# Approximate values from a learned model for real and hypothetical materials

Crystal & Space group & Case & Functional & Remark & Result \\
\hline
triclinic Sm3Ta3B7Pt12W3 & P1 & - & ML-r2SCAN & - & compression modulus 232 GPa \\
non-crystalline La–Si–O–N (22.2 at.% La, 17.4 at.% Si, 44.7 at.% O and 15.7 at.% N) & - & - & ML-r2SCAN & a learned potential made the glass & formation energy -2.87 eV atom⁻¹ \\
cubic In3AlSb4 & P-43m & Mg on the In site & ML-r2SCAN+rVV10 with HSE06 band edges & further charges may be stable & (0/−1) charge transition level above the VBM 0.03 eV \\
a-SiO2/a-HfO2 heterostructure with a ternary oxide interlayer of 75 cation% Ba and 25 cation% Be & - & - & ML-r2SCAN & a learned potential made the glass; this method failed a lab check; the HfO2 is largely crystalline & change in threshold voltage -1.161 V \\
monolayer PtS2 on Ir(111) & - & - & ML-r2SCAN+rVV10 with HSE06 band edges & this method failed a lab check & electron barrier height 1.27 eV \\
LaPt2 contact on SiGe(110) & - & - & ML-r2SCAN & - & interfacial energy 0.08 J m-2 \\
trigonal CoSi2O5 & P31c & temperature: 300 & ML-r2SCAN & - & mean κ_lat at 300 K with no phonon–isotope scattering (r2SCAN phonon BTE) 6.6 W m⁻¹ K⁻¹ \\
CdTi2C14S4 & P-1 & - & ML-r2SCAN & - & predicted bandgap 0.00 eV \\